the (130) Sc2Si surface (space group Cmcm) was studied in ML-DFT (r2SCAN), where its specific surface energy equals 1.3 J m-2.
The (041) surface of Cu4ZnSn2S7 (space group Cc) was studied in ML-DFT (r2SCAN), where its specific surface energy equals 0.5 J m-2.
the (210) In3SnN4 surface (space group P-43m) was studied in ML-DFT (r2SCAN), where its specific surface energy equals 1.0 J m-2.
the (110) Re2IrAl2 surface (space group I4/mmm) was studied in ML-DFT-PBEsol, where its specific surface energy equals 2.7 J m-2.